Neural-network predictions for possibly hypothetical materials:

Task: estimate the ML-HSE06 + SOC result for a Ge0.90625Si0.09375/Ge0.375Si0.625 heterostructure, strained to Si (001) (remark: this method failed a lab check).
Answer: Ev(first layer) - Ev(second layer) 0.56 eV

Task: estimate the ML-HSE06 + SOC result for a GaSb0.625P0.375/GaP heterostructure, strained to GaAs (001) (remark: this method failed a lab check).
Answer: Ev(first layer) - Ev(second layer) 0.93 eV

Task: estimate the ML-HSE06 + SOC result for an In0.375Al0.625As0.875Sb0.125/In0.1875Al0.5625Ga0.25As0.5625Sb0.4375 heterostructure, strained to InP (001) (remark: this method failed a lab check).
Answer: Ev(first layer) - Ev(second layer) -0.30 eV

Task: estimate the ML-HSE06 + SOC result for AlAs0.625Sb0.375/In0.9375Ga0.0625P on InP(001) (remark: this method failed a lab check).
Answer: Ev(first layer) - Ev(second layer) 0.37 eV

Task: estimate the ML-HSE06 + SOC result for CdS0.8125Se0.1875/CdS0.5625Te0.4375 on ZnTe(001) (remark: this method failed a lab check).
Answer: Ev(first layer) - Ev(second layer) -0.66 eV

Q: What does ML-HSE06 + SOC give for an In0.5625Al0.1875Ga0.25As/ZnSe heterostructure, strained to GaAs (001) (remark: this method failed a lab check)?
A: The Ev(first layer) - Ev(second layer) is 1.01 eV.

Q: What does ML-HSE06 + SOC give for an InSb0.125As0.875/Al0.875In0.125Sb heterostructure, strained to InAs (110) (remark: this method failed a lab check)?
A: The Ev(first layer) - Ev(second layer) is -0.19 eV.

Q: What does ML-HSE06 + SOC give for In0.6875Al0.3125P/GaSb on GaSb(001) (remark: this method failed a lab check)?
A: The Ev(first layer) - Ev(second layer) is -0.86 eV.

Q: What does ML-HSE06 + SOC give for In0.375Ga0.625As0.9375Sb0.0625/InAs0.3125P0.6875 on AlAs0.6875Sb0.3125(001) (remark: this method failed a lab check)?
A: The Ev(first layer) - Ev(second layer) is 0.30 eV.

Task: estimate the ML-HSE06 + SOC result for a CdS/InAs heterostructure, strained to AlAs0.375Sb0.625 (001) (remark: this method failed a lab check).
Answer: Ev(first layer) - Ev(second layer) -1.36 eV

Q: What does ML-HSE06 + SOC give for a MgSe0.125S0.875/In0.6875Ga0.3125As0.875P0.125 heterostructure, strained to In0.25Ga0.75As (001) (remark: this method failed a lab check)?
A: The Ev(first layer) - Ev(second layer) is -2.26 eV.

Task: estimate the ML-HSE06 + SOC result for a ZnSe0.125S0.875/GaAs heterostructure, strained to ZnSe (001) (remark: this method failed a lab check).
Answer: Ev(first layer) - Ev(second layer) -1.27 eV

Task: estimate the ML-HSE06 + SOC result for Cd0.875Mg0.125S0.8125Se0.1875/In0.375Al0.625As on ZnTe(001) (remark: this method failed a lab check).
Answer: Ev(first layer) - Ev(second layer) -1.08 eV

Task: estimate the ML-HSE06 + SOC result for a Cd0.5Zn0.5S/Mg0.875Hg0.125S heterostructure, strained to GaAs (001) (remark: this method failed a lab check).
Answer: Ev(first layer) - Ev(second layer) 0.56 eV

Q: What does ML-HSE06 + SOC give for a Ga0.625Al0.375As/AlP0.75As0.25 heterostructure, strained to Al0.875Ga0.125P (001) (remark: this method failed a lab check)?
A: The Ev(first layer) - Ev(second layer) is 0.89 eV.

Task: estimate the ML-HSE06 + SOC result for a Sn0.03125Si0.96875/GaSb0.5P0.5 heterostructure, strained to Ge (001) (remark: this method failed a lab check).
Answer: Ev(first layer) - Ev(second layer) -0.36 eV